# Machine-learning estimates (not first-principles results)

ML-PBEsol run on AcSc₃CO₃ (P-42m, no. 111), (001) surface finished: work function Φ = 2.52 eV
ML-r2SCAN run on ordered Mg₀.₅Hg₀.₅S (Pmn2₁, no. 31) finished: effective mass of holes = 0.97 mₑ
ML-r2SCAN+rVV10 run on TaH₅C₈NO₂ (P-1, no. 2), neutral O vacancy defect (Vac_O), in the oxygen-rich limit finished: ΔE_f = 4.83 eV
ML-HSE06 with spin-orbit coupling run on AgPbSbSe₃ (P2₁/c, no. 14) finished: predicted VBM–CBM gap = 0.95 eV
an ML model of a dielectric-dependent hybrid + SOC run on β-Al0.25In0.5Ga1.25O3/β-Al1.25Ga0.75O3 on β-Ga2O3(001) (remark: this method failed a lab check) finished: CBO (second layer − the first layer) = 1.28 eV
ML-r2SCAN with hybrid band edges run on Sn₀.₆Ta₀.₄O₁.₆ on top of GaN (remark: a learned potential made the glass; this method failed a lab check) finished: electron injection barrier = 0.34 eV
ML-HSE06 run on Sr₄TiGeO₈ (R3m, no. 160) finished: predicted VBM–CBM gap = 4.67 eV
an ML model of the study of adsorption in HSE06 (starting from r2SCAN's structures) run on scandium magnesium nitride Sc₃MgN (Pm-3m, no. 221), (100) surface finished: OH adsorption energy (HSE06) = -2.55 eV
ML-HSE06 run on Ca2Ce2Am2Ga4FeO16 (P1) finished: predicted VBM–CBM gap = 1.50 eV
ML-r2SCAN run on ruthenium gallium antimonide RuGa₂Sb₆ (P-1, no. 2) (remark: without LO-TO splitting) finished: highest Γ-point phonon frequency = 239 cm⁻¹
ML-r2SCAN+rVV10 with HSE06 band edges run on film of monoclinic Bi₂In₄S₉(001) on orthorhombic CaZrO₃(010) finished: VBO (film − the substrate) = 1.56 eV
ML-r2SCAN run on Zn₂Co₂Cu₂SnTe (I-4m2, no. 119) finished: formation energy from the elements = 0.04 eV per atom